# Approximate values from a learned model for possibly hypothetical materials (not calculations)

Formula & Functional & Remark & Result \\
\hline
Zr5Si3 on top of InGaP2 (001) & ML-DFT-r2SCAN & - & interface energy -0.30 J m-2 \\
NaCl-type KH (100)/cubic BaSnO3 (110) & ML-r2SCAN+rVV10 & this method failed a lab check & work of separation (WoS) 0.49 J m-2 \\